Q: What does ML-r2SCAN+rVV10 give for C2/c Ta2O5(100) on top of P21/m V2O5(001) (remark: this method failed a lab check)?
A: The ideal work of separation (W_sep) is 0.39 J/m2.

Task: estimate the ML-r2SCAN+rVV10 result for P63mc PbI2(0001) [4H polytype] on top of Fm-3m ScAs(100) (remark: this method failed a lab check).
Answer: ideal work of separation (W_sep) 0.27 J/m2

Q: What does ML-r2SCAN+rVV10 give for Im-3 IrP3(100) on top of P21/c Sr2B2O5(001) (remark: this method failed a lab check)?
A: The ideal work of separation (W_sep) is 0.98 J/m2.

Q: What does ML-r2SCAN+rVV10 give for P-3m1 Ti2O(01-11) on R-3m Bi3Se4(0001) (remark: this method failed a lab check)?
A: The ideal work of separation (W_sep) is 2.41 J/m2.

Task: estimate the ML-r2SCAN+rVV10 result for Fd-3m NdMg2(100) on top of P63/mcm Hf5Al3N(10-11) (remark: this method failed a lab check).
Answer: ideal work of separation (W_sep) 2.51 J/m2

Task: estimate the ML-r2SCAN+rVV10 result for Fm-3m LaBi(100) on top of Pbcm TlF(100) (remark: this method failed a lab check).
Answer: ideal work of separation (W_sep) 0.39 J/m2

Task: estimate the ML-r2SCAN+rVV10 result for Fm-3m Ac(111) on top of I4/mmm In(101) (remark: this method failed a lab check).
Answer: ideal work of separation (W_sep) 1.76 J/m2

Q: What does ML-r2SCAN+rVV10 give for Fm-3m Al(100) on top of R-3m KTbS2(10-14) (remark: this method failed a lab check)?
A: The ideal work of separation (W_sep) is 0.62 J/m2.

Task: estimate the ML-r2SCAN+rVV10 result for Fm-3m ThSe(100) on top of P6222 CrSi2(10-10) (remark: this method failed a lab check).
Answer: ideal work of separation (W_sep) 2.45 J/m2

Q: What does ML-r2SCAN+rVV10 give for I41/amd YSi2(001) on top of I-42m Cu2CdSnTe4(101) (remark: this method failed a lab check)?
A: The ideal work of separation (W_sep) is 1.03 J/m2.

Q: What does ML-r2SCAN+rVV10 give for Fm-3m BaSe(100) on top of P63/mmc Ru(0001) (remark: this method failed a lab check)?
A: The ideal work of separation (W_sep) is 1.43 J/m2.

Q: What does ML-r2SCAN+rVV10 give for Cmcm DyCl3(001) on Fd-3m La2Hf2O7(110) (remark: this method failed a lab check)?
A: The ideal work of separation (W_sep) is 0.47 J/m2.

Q: What does ML-r2SCAN+rVV10 give for R-3m Tl2O(0001) on top of R-3c Al2O3(0001) (remark: this method failed a lab check)?
A: The ideal work of separation (W_sep) is 0.59 J/m2.

Task: estimate the ML-r2SCAN+rVV10 result for Pnma SrCO3(001) on F-43m HoAuSn(110) (remark: this method failed a lab check).
Answer: ideal work of separation (W_sep) 0.89 J/m2

Task: estimate the ML-r2SCAN+rVV10 result for P63/mmc GaSe(0001) on top of Pm-3m PbTiO3(110) (remark: this method failed a lab check).
Answer: ideal work of separation (W_sep) 0.31 J/m2

Task: estimate the ML-r2SCAN+rVV10 result for P6/mmm AlB2(0001) on P4/nmm LaSF(001) (remark: this method failed a lab check).
Answer: ideal work of separation (W_sep) 0.84 J/m2

Q: What does ML-r2SCAN+rVV10 give for Fm-3m Rb2Se(110) on top of P-4m2 HgCdTe2(100) [zincblende (110)] (remark: this method failed a lab check)?
A: The ideal work of separation (W_sep) is 0.58 J/m2.

Q: What does ML-r2SCAN+rVV10 give for P63/mmc LiO(11-20) on top of F-43m ZnS(100) (remark: this method failed a lab check)?
A: The ideal work of separation (W_sep) is 0.89 J/m2.

Task: estimate the ML-r2SCAN+rVV10 result for P21/m ZrS3(001) on Ia-3d Y3Al5O12(110) (remark: this method failed a lab check).
Answer: ideal work of separation (W_sep) 0.51 J/m2

Q: What does ML-r2SCAN+rVV10 give for P-3m1 SrMg2Sb2(0001) on top of Fd-3m Ge(100) (remark: this method failed a lab check)?
A: The ideal work of separation (W_sep) is 1.03 J/m2.

Q: What does ML-r2SCAN+rVV10 give for Fm-3m KCl(100) on top of Pm-3n Mo3Ge(111) (remark: this method failed a lab check)?
A: The ideal work of separation (W_sep) is 0.79 J/m2.

Task: estimate the ML-r2SCAN+rVV10 result for Cmc21 K2Se3(100) on top of P-3m1 TiTe2(0001) (remark: this method failed a lab check).
Answer: ideal work of separation (W_sep) 0.24 J/m2

Q: What does ML-r2SCAN+rVV10 give for Fm-3m Rh(111) on top of P-3m1 Ta2C(10-10) (remark: this method failed a lab check)?
A: The ideal work of separation (W_sep) is 5.65 J/m2.

Task: estimate the ML-r2SCAN+rVV10 result for Ia-3 In2O3(100) on top of Im-3m Nb(100) (remark: this method failed a lab check).
Answer: ideal work of separation (W_sep) 3.74 J/m2